Surrogate-model predictions

At the ML-predicted r2SCAN+rVV10 level, cubic LaTe(100) grown on cubic HfPdSn(100) (remark: this method failed a lab check: work of separation) shows a work of separation per unit area of 1.83 J/m2.

At the ML-predicted r2SCAN+rVV10 level, rhombohedral Bi₂Te₃(0001) grown on hexagonal CdBr₂(0001) [4H polytype] shows a work of separation per unit area of 0.18 J/m2.

According to ML-predicted r2SCAN+rVV10, tetragonal YB₄(001) grown on cubic ZrN(100) has a work of separation per unit area of 2.51 J/m2.

At the ML-predicted r2SCAN+rVV10 level, cubic PtSn₂(111) grown on tetragonal Ca₄As₂O(001) (remark: this method failed a lab check: work of separation) shows a work of separation per unit area of 0.83 J/m2.

At the ML-predicted r2SCAN+rVV10 level, cubic NdSb(100) grown on hexagonal BN(0001) (remark: this method failed a lab check: work of separation) shows a work of separation per unit area of 0.26 J/m2.

At the ML-predicted r2SCAN+rVV10 level, hexagonal Er(0001) grown on hexagonal Sr(10-10) shows a work of separation per unit area of 1.4 J/m2.

At the ML-predicted r2SCAN+rVV10 level, tetragonal Nb₅Se₄(100) grown on cubic Co₂MnSi(111) shows a work of separation per unit area of 1.91 J/m2.

At the ML-predicted r2SCAN+rVV10 level, cubic LiGa(110) grown on orthorhombic KCuO₂(110) (remark: this method failed a lab check: work of separation) shows a work of separation per unit area of 1.49 J/m2.

According to ML-predicted r2SCAN+rVV10, tetragonal W₂B(101) grown on rhombohedral LaCuO₃(01-12) has a work of separation per unit area of 5.63 J/m2.

According to ML-predicted r2SCAN+rVV10, W(111) [Im-3m] grown on rhombohedral RbYS₂(10-11) (remark: this method failed a lab check: work of separation) has a work of separation per unit area of 1.02 J/m2.

At the ML-predicted r2SCAN+rVV10 level, cubic RbF(100) grown on cubic LaN(100) shows a work of separation per unit area of 0.26 J/m2.

At the ML-predicted r2SCAN+rVV10 level, cubic LaSb(100) grown on cubic Ag(100) shows a work of separation per unit area of 1.35 J/m2.